Machine-learning estimates, not calculations

Cu(110)/ZnSnP2(110) stack / ML-r2SCAN+rVV10 (remark: this method failed a lab check: work of separation) / work of separation: 1.97 J/m²
MgO(100)/BP(110) stack / ML-r2SCAN+rVV10 / work of separation: 0.45 J/m²